# Output of a DFT surrogate for materials that may not exist

We ran ML-r2SCAN meta-GGA on a neutral Po vacancy in PoO2 [P41212] (Po-rich) and found that its defect formation energy without geometry optimisation is 9.0 eV.
We ran ML-r2SCAN meta-GGA on Bi4Pt3Ni2 [C2/m, #12] and found that its spin-orbit-corrected cohesive energy E_coh is 3.52 eV atom⁻¹.